Machine-learning estimates, not calculations

beta-Ga2O3 (C2/m), Be on Ga's site next to Sc on Ga's site by ML-HSE06 hybrid DFT (remark: shallow levels aren't counted) → (+1/0) level relative to the valence band maximum 0.61 eV
4H-SiC (P63mc, #186), complex of substitutional selenium on the carbon site and substitutional chlorine on the carbon site by ML-estimated HSE06 hybrid DFT (remark: shallow levels aren't counted) → (+1/0) level relative to the valence band maximum 2.78 eV
hexagonal GaN, complex of an interstitial vanadium atom and an interstitial sodium atom by surrogate HSE06 hybrid DFT (remark: shallow levels aren't counted) → (+3/+2) level relative to the valence band maximum 1.62 eV
monoclinic ZrO2 (P21/c, #14), complex of an interstitial carbon atom and substitutional silicon on the zirconium site by ML-predicted HSE06 hybrid DFT (remark: shallow levels aren't counted) → (0/−2) level relative to the valence band maximum 3.75 eV
molybdenite (MoS2) (P63/mmc, #194), complex of an interstitial iron atom and substitutional oxygen on the sulfur site by estimated HSE06 hybrid DFT (remark: shallow levels aren't counted) → (+1/0) level relative to the valence band maximum 1.24 eV
zinc blende SiGe, complex of an interstitial hydrogen atom and an interstitial chromium atom, atomically ordered alloy by ML-estimated HSE06 hybrid DFT (remark: shallow levels aren't counted) → (+1/0) level relative to the valence band maximum 0.51 eV
wurtzite AlN, complex of substitutional selenium on the nitrogen site and substitutional boron on the aluminum site by ML-predicted HSE06 hybrid DFT (remark: shallow levels aren't counted) → (+4/+1) level relative to the valence band maximum 0.17 eV
Si-I, complex of an interstitial manganese atom and an interstitial chromium atom by ML-predicted HSE06 hybrid DFT (remark: shallow levels aren't counted) → (+2/+1) level relative to the valence band maximum 0.37 eV
bixbyite In2O3, complex of substitutional molybdenum on the indium site and substitutional arsenic on the indium site by ML-predicted HSE06 hybrid DFT (remark: shallow levels aren't counted) → (+5/+4) level relative to the valence band maximum 1.05 eV
HfO2 (Pca21, #29), complex of an interstitial cobalt atom and substitutional tungsten on the hafnium site by ML-HSE06 hybrid DFT (remark: shallow levels aren't counted) → (−3/−4) level relative to the valence band maximum 5.3 eV
beta-Si3N4 (P63/m), In on Si's site next to Y on Si's site by surrogate HSE06 hybrid DFT (remark: shallow levels aren't counted) → (−1/−2) level relative to the valence band maximum 1.62 eV